Predictions of a model fitted to DFT (not first-principles results)

We ran ML-r2SCAN+rVV10 on a-Te0.72B0.28O1.86 (remark: a learned potential made the glass) and found that its density ρ is 5.00 g cm⁻³.
When the (1-10) surface of Pa2Se9 [P-1] (from the bulk band edges) is calculated with ML-r2SCAN+rVV10, the E_vac − E_VBM is 5.32 eV.
We ran ML-r2SCAN+rVV10 with HSE06 band edges on the TiTe2/single-layer GaTe contact (remark: this method failed a lab check) and found that its Ec − EF at the interface is 1.33 eV.
We ran ML-r2SCAN+U+rVV10 on BaSrCrO4 [I4mm] and found that its ΔEf is -2.79 eV per atom.
When O vacancy in Ba2TeO3 [P-3] is calculated with ML-DD-RSH-CAM (remark: further charges may be stable), the (-/0) thermodynamic transition level above the valence band edge is 3.73 eV.
When monoclinic Sr2Ru3O8 [C2/m] is calculated with ML-r2SCAN meta-GGA, the modulus of rigidity (G) is 38.9 GPa.
When Ti2Ga on AlGaN2 (10-10) is calculated with ML-r2SCAN with HSE06 band edges (remark: this method failed a lab check), the Ec − EF at the interface is 1.38 eV.
We ran ML-HSE06, on the structure from r2SCANh on trigonal Sc3Ga3Rh2ZrO14 [P321] and found that its optical dielectric constant ε∞ calculated with HSE06 is 4.34.